Estimates for ideal, clean interfaces

Cu3NbS4(110) [P-43m] on a Bi2SiO5(110) [Cmc21] substrate by ML-predicted r²SCAN+rVV10 => work of separation 1 J/m^2
TbTe(100) [Fm-3m] on an AlInAs2(112) [P-4m2] [zincblende (110)] substrate by ML-predicted r²SCAN+rVV10 (remark: this method failed a lab check: work of separation) => work of separation 0.8 J/m^2
Ni3Sn4(001) [C2/m] on a Ca2PI(10-14) [R-3m] substrate by ML-predicted r²SCAN+rVV10 (remark: this method failed a lab check: work of separation) => work of separation 1 J/m^2
P-6m2 TaN(11-20) on R-3c TeO3(0001) by ML-predicted r²SCAN+rVV10 (remark: this method failed a lab check: work of separation) => work of separation 6.7 J/m^2
Sn-ended orthorhombic perovskite-type SrSnO3(010)/Ca(001) interface by ML-predicted r²SCAN+rVV10 (remark: this method failed a lab check: a work of adhesion's change between two substrates) => work of separation 3.3 J/m^2
CoGe(100) [C2/m] on a Dy(0001) [P63/mmc] substrate by ML-predicted r²SCAN+rVV10 => work of separation 3.5 J/m^2
YGa2(10-11) [P6/mmm] on a TiO2(112) [I41/amd] substrate by ML-predicted r²SCAN+rVV10 (remark: this method failed a lab check: work of separation) => work of separation 1.1 J/m^2
NiTiO3(0001) [R-3] on a Ca2AsI(0001) [R-3m] substrate by ML-predicted r²SCAN+rVV10 => work of separation 0.4 J/m^2
Mo(110) [Im-3m] on a ZrS(001) [P4/nmm] substrate by ML-predicted r²SCAN+rVV10 => work of separation 2.5 J/m^2
Au(111) on Mo2C(111) (ζ-Fe2N structure) by ML-predicted r²SCAN+rVV10 (remark: this method has passed no lab check, and failed one on pairs that react) => work of separation 2.8 J/m^2
Bi2O2Se(112) [I4/mmm] on an Ag2BaGeS4(100) [I-42m] substrate by ML-predicted r²SCAN+rVV10 => work of separation 0.4 J/m^2
F-43m CdTe(100) on P-3m1 ZrSe2(0001) by ML-predicted r²SCAN+rVV10 => work of separation 0.3 J/m^2
Pnma Pt2Ge3(201) on Fm-3m Pb(100) by ML-predicted r²SCAN+rVV10 => work of separation 1.4 J/m^2
VN(100) [Fm-3m] on a CaCl2(100) [Pnnm] substrate by ML-predicted r²SCAN+rVV10 (remark: this method failed a lab check: work of separation) => work of separation 0.3 J/m^2
NiGe(001) [Pnma] on a KF(100) [Fm-3m] substrate by ML-predicted r²SCAN+rVV10 (remark: this method failed a lab check: work of separation) => work of separation 0.4 J/m^2
K2HgO2(001) [I4/mmm] on a GaN(11-20) [P63mc] substrate by ML-predicted r²SCAN+rVV10 => work of separation 0.8 J/m^2
ScSe(100) [Fm-3m] on a NiAs(10-10) [P63/mmc] substrate by ML-predicted r²SCAN+rVV10 => work of separation 1.6 J/m^2
YSi2(001) [I41/amd] on an InS(100) [Pnnm] substrate by ML-predicted r²SCAN+rVV10 (remark: this method failed a lab check: work of separation) => work of separation 0.5 J/m^2
TaB2(0001) [P6/mmm] on a LuS(100) [Fm-3m] substrate by ML-predicted r²SCAN+rVV10 => work of separation 3.2 J/m^2
YB2(10-10) [P6/mmm] on a TiIr3(110) [Pm-3m] substrate by ML-predicted r²SCAN+rVV10 => work of separation 6.3 J/m^2
rock salt-type ScN(001)/Sn(100) interface by ML-predicted r²SCAN+rVV10 (remark: this method failed its lab check) => work of separation 0.8 J/m^2
I4/mmm ZrAl3(001) on I4/m Nb5Te4(110) by ML-predicted r²SCAN+rVV10 => work of separation 1.2 J/m^2
Fd-3m LaNi2(111) on Pnma Cr3C(010) by ML-predicted r²SCAN+rVV10 => work of separation 3.6 J/m^2
Hf(0001) [P63/mmc] on a TiGe2(001) [Fddd] substrate by ML-predicted r²SCAN+rVV10 => work of separation 3.8 J/m^2